| Crystal | Space group | Case | Method | Remark | Transition level above valence band (+1/0) [eV] |
|---|---|---|---|---|---|
| Na$_{2}$C$_{2}$O$_{4}$ | P$\bar{1}$ | F atom occupying an O lattice site | ML-r2SCAN with HSE06 band edges | further charges may be stable | 2.6 |
| As$_{2}$O$_{5}$ | P4$_{1}$2$_{1}$2 | Cl atom occupying an O lattice site | ML-HSE06 hybrid DFT | further charges may be stable | 3.4 |
| Ag$_{2}$ZnSnS$_{4}$ | C222$_{1}$ | antisite Zn on the Ag sublattice | ML-HSE06 hybrid DFT | further charges may be stable | 1.6 |
| CdZnSe$_{2}$ | I$\bar{4}$2d | Eu atom occupying a Cd lattice site | ML-r2SCAN+rVV10 with HSE06 band edges | further charges may be stable | 0.5 |
| Ca$_{3}$MgTaNb$_{3}$O$_{14}$ | C2/c | H interstitial | ML-r2SCAN with HSE06 band edges | further charges may be stable | 4.2 |
| HfW$_{2}$SO$_{11}$ | Pm$\bar{3}$m | F atom occupying an O lattice site | ML-HSE06 hybrid DFT | further charges may be stable | 3.1 |
| Mg2SeS | P3m1 | Se on Mg's site | ML-DD-RSH-CAM | further charges may be stable | 1.6 |
| SiO$_{2}$ | P3$_{2}$21 | H atom occupying an O lattice site | ML-HSE06 hybrid DFT | further charges may be stable | 4.8 |
| Cu2PbSiTe4 | I-42m | Tb on Cu's site | ML-HSE06 hybrid DFT | further charges may be stable; 4f levels left out | 0.6 |
| langasite-type Ca$_{3}$Al$_{3}$NbSi$_{2}$O$_{14}$ | - | F atom occupying an O lattice site | ML-HSE06 hybrid DFT | further charges may be stable | 4.5 |
| Sr$_{3}$P$_{4}$ | Fdd2 | Si atom occupying a P lattice site | ML-r2SCAN+rVV10 with HSE06 band edges | further charges may be stable | 0.4 |
| FeTe$_{2}$ | Pnnm | Sb atom occupying a Te lattice site | ML-r2SCAN with HSE06 band edges | further charges may be stable | 0.1 |
| Cu$_{2}$CaIn$_{2}$S$_{5}$ | Cm | F atom occupying a S lattice site | ML-r2SCAN with HSE06 band edges | further charges may be stable | 1.0 |
| Sr$_{5}$GeP$_{2}$ | Pna2$_{1}$ | Y atom occupying a Sr lattice site | ML-HSE06 hybrid DFT | further charges may be stable | 1.0 |
| Li$_{2}$TaNbO$_{6}$ | R3 | antisite Li on the Nb sublattice | ML-HSE06 hybrid DFT | further charges may be stable | 1.7 |
| BaAgTeF | P4/nmm | Sr atom occupying an Ag lattice site | ML-r2SCAN+rVV10 with HSE06 band edges | further charges may be stable | 2.2 |
| Ca$_{5}$GeP$_{2}$ | P2$_{1}$/m | antisite Ge on the Ca sublattice | ML-r2SCAN with HSE06 band edges | further charges may be stable | 0.3 |
| InBO3 | R-3c | Ge on B's site | ML-HSE06 hybrid DFT | further charges may be stable | 4.1 |
| K$_{3}$AlAs$_{2}$ | P$\bar{1}$ | Na atom occupying a K lattice site | ML-HSE06 hybrid DFT | further charges may be stable | 0.1 |
| Zn$_{2}$V$_{2}$O$_{7}$ | C2/c | H interstitial | ML-r2SCAN with HSE06 band edges | further charges may be stable | 2.7 |
| ZnAl$_{3}$ON$_{3}$ | P1 | vanadium atom occupying an Al lattice site | ML-r2SCAN with HSE06 band edges | further charges may be stable | 2.6 |
| C$_{16}$H$_{9}$N$_{3}$O$_{2}$ | Cc | O vacancy | ML-DD-RSH-CAM | further charges may be stable | 0.8 |
| LaTaO$_{4}$ | P2$_{1}$/c | W atom occupying a Ta lattice site | ML-HSE06 hybrid DFT | further charges may be stable | 3.8 |
| Be$_{2}$SnSiAs$_{4}$ | I$\bar{4}$ | P atom occupying a Si lattice site | ML-r2SCAN with HSE06 band edges | further charges may be stable | 1.1 |
| Zr2OS3 | P21/m | interstitial S | ML-HSE06 hybrid DFT | further charges may be stable | 0.6 |
| HfS$_{2}$ | Fd$\bar{3}$m | Nb atom occupying a Hf lattice site | ML-HSE06 hybrid DFT | further charges may be stable | 1.0 |
| Ba$_{3}$P$_{2}$ | Ia$\bar{3}$ | Se atom occupying a P lattice site | ML-r2SCAN with HSE06 band edges | further charges may be stable | 1.6 |
| WO(V$_{2}$O$_{7}$) | C2/m | Re atom occupying a W lattice site | ML-HSE06 hybrid DFT | further charges may be stable | 1.9 |
| BaAg$_{2}$MgV$_{2}$O$_{8}$ | P$\bar{3}$ | Al atom occupying a Mg lattice site | ML-r2SCAN with HSE06 band edges | further charges may be stable | 3.4 |
| Ca$_{3}$MgSn$_{4}$As$_{8}$ | P6$_{3}$/mcm | As vacancy | ML-DD-RSH-CAM | further charges may be stable | 0.5 |
| Hf2N2O | P1 | interstitial Hf | ML-HSE06 hybrid DFT | further charges may be stable | 2.9 |
| Sr$_{2}$Bi$_{2}$O$_{7}$ | Imma | H interstitial | ML-HSE06 hybrid DFT | further charges may be stable | 1.7 |